Machine-learning estimates, not calculations

P63/mmc Zr(10-10) on P42/mnm Ti2N(210) was studied in ML-estimated r2SCAN+rVV10, where its work of interfacial separation equals 4.02 J/m2.